## Al2 Si2 Sr3 (Immm)
ML-r²SCAN results
room-temperature resistivity: 57 μΩ cm

## strontium stannate/LaAl0.5Sc0.5O3, coherently strained to (001)-oriented BiGaO3
an ML model of a dielectric-dependent hybrid + spin-orbit coupling results
remark: this method failed a lab check
band offset VBM(SrSnO3) − VBM(LaAl0.5Sc0.5O3): -0.7 eV

## As4 Cd1 Ga4 S1 (R3m), C at the As position
ML-r²SCAN with HSE06 band edges results
remark: further charges may be stable
transition level ε(0/-1) measured from the VBM: 0.0 eV

## La1 Sn1 (Pmma)
ML-r²SCAN results
room-temperature resistivity: 70 μΩ cm